Estimates from a network trained on simulations for materials that may not exist

Formula	Space group	Case	Method	Remark	Result
Pm-3m BaSnO3(100) on I4/mcm CoSn2(110)	-	-	ML-r2SCAN+rVV10	this method failed a lab check	work of interfacial separation 1.43 J m-2
AgNiPSe4	I-4	T = 300 K	ML-r2SCAN+rVV10	-	isotopically pure κph 0.77 W/m-K
MgZn11Ga	C2/m	-	ML-r²SCAN	-	plasma frequency ωp 6.65 eV
B(01-12)/TcP3(100) heterojunction	-	-	ML-r2SCAN+rVV10 with HSE06 band edges	-	valence-band edge of B above that of TcP3 0.24 eV